Estimates from a network trained on simulations for known or invented materials (not simulated directly).

We ran ML-r2SCAN+rVV10 with HSE06 band edges on Fm-3m NaI(100) on C2/c BiVO4(11-1) and found that its valence band offset of NaI with respect to BiVO4 is 0.95 eV. When Cs2O(0001) [R-3m] deposited on Al2O3(01-12) [R-3c] is calculated with ML-r2SCAN+rVV10 with HSE06 band edges, the valence band offset of Cs2O with respect to Al2O3 is 5.76 eV. We ran ML-r2SCAN+rVV10 with HSE06 band edges on Ibam SiS2(100) on P212121 As2O5(101) and found that its valence band offset of SiS2 with respect to As2O5 is 1.47 eV. When Fm-3m LiCl(100) on Pca21 PtGeSe(010), fit 2 is calculated with ML-r2SCAN+rVV10 with HSE06 band edges, the valence band offset of LiCl with respect to PtGeSe is -2.36 eV. When SrBi2O4(100) [C2/m] deposited on GaN(10-10) [P63mc] is calculated with ML-r2SCAN+rVV10 with HSE06 band edges, the valence band offset of SrBi2O4 with respect to GaN is -0.69 eV. When La2SiO5(010) [P21/c] deposited on CuInS2(110) [I-42d] is calculated with ML-r2SCAN+rVV10 with HSE06 band edges, the valence band offset of La2SiO5 with respect to CuInS2 is -2.37 eV. When Pm-3m KZnF3(110) on P63/mmc MoS2(0001) is calculated with ML-r2SCAN+rVV10 with HSE06 band edges, the valence band offset of KZnF3 with respect to MoS2 is -3.46 eV. When Pnma BaSi2O5(100) on Pmn21 Cu2CdSiS4(010) is calculated with ML-r2SCAN+rVV10 with HSE06 band edges, the valence band offset of BaSi2O5 with respect to Cu2CdSiS4 is -0.27 eV. When NaH(100) [Fm-3m] deposited on BaSnO3(110) [Pm-3m] is calculated with ML-r2SCAN+rVV10 with HSE06 band edges, the valence band offset of NaH with respect to BaSnO3 is 1.75 eV. We ran ML-r2SCAN+rVV10 with HSE06 band edges on AgAlSe2(110) [I-42d] deposited on Ga2AsP(100) [P-4m2] [zincblende (110)] and found that its valence band offset of AgAlSe2 with respect to Ga2AsP is -0.85 eV. When BaTiO3(11-20) [R3m] deposited on YFeO3(001) [Pnma] is calculated with ML-r2SCAN+rVV10 with HSE06 band edges, the valence band offset of BaTiO3 with respect to YFeO3 is -0.98 eV. We ran ML-r2SCAN+rVV10 with HSE06 band edges on Te2SO7(010) [Pmn21] deposited on InGaAs2(100) [P-4m2] [zincblende (110)] and found that its valence band offset of Te2SO7 with respect to InGaAs2 is -4.37 eV. When SrZrO3(100) [Pm-3m] deposited on Si2N2O(010) [Cmc21] is calculated with ML-r2SCAN+rVV10 with HSE06 band edges, the valence band offset of SrZrO3 with respect to Si2N2O is -0.18 eV. We ran ML-r2SCAN+rVV10 with HSE06 band edges on CdS(110) [F-43m] deposited on ZrS3(001) [P21/m] and found that its valence band offset of CdS with respect to ZrS3 is 0.27 eV. When MgGeP2(001) [I-42d] deposited on InGaO3(11-20) [P63/mmc] is calculated with ML-r2SCAN+rVV10 with HSE06 band edges, the valence band offset of MgGeP2 with respect to InGaO3 is 2.58 eV. We ran ML-r2SCAN+rVV10 with HSE06 band edges on I41/a SrWO4(001) on R-3c RhF3(01-12) and found that its valence band offset of SrWO4 with respect to RhF3 is -0.63 eV. When CaS(100) [Fm-3m] deposited on HfSiO4(100) [I41/amd] is calculated with ML-r2SCAN+rVV10 with HSE06 band edges, the valence band offset of CaS with respect to HfSiO4 is 3.05 eV. We ran ML-r2SCAN+rVV10 with HSE06 band edges on Sr3P2O8(0001) [R-3m] deposited on BN(110) [F-43m] and found that its valence band offset of Sr3P2O8 with respect to BN is 2.07 eV. We ran ML-r2SCAN+rVV10 with HSE06 band edges on BAs(110) [F-43m] deposited on CaSe(100) [Fm-3m] and found that its valence band offset of BAs with respect to CaSe is 0.54 eV. When GeO2(10-11) [P3121] deposited on ZnSe(110) [F-43m] is calculated with ML-r2SCAN+rVV10 with HSE06 band edges, the valence band offset of GeO2 with respect to ZnSe is -2.79 eV. When P63/mmc InGaO3(0001) on C2/c BiVO4(110) is calculated with ML-r2SCAN+rVV10 with HSE06 band edges, the valence band offset of InGaO3 with respect to BiVO4 is -1.10 eV. When P3121 BiPO4(0001) on P63/mmc K3As(10-10) is calculated with ML-r2SCAN+rVV10 with HSE06 band edges, the valence band offset of BiPO4 with respect to K3As is -3.16 eV. When R-3 Te4O9(0001) on Fm-3m Na2Se(110) is calculated with ML-r2SCAN+rVV10 with HSE06 band edges, the valence band offset of Te4O9 with respect to Na2Se is -1.91 eV. We ran ML-r2SCAN+rVV10 with HSE06 band edges on R-3m RbLaS2(0001) on P63cm YInO3(10-10) and found that its valence band offset of RbLaS2 with respect to YInO3 is 1.88 eV.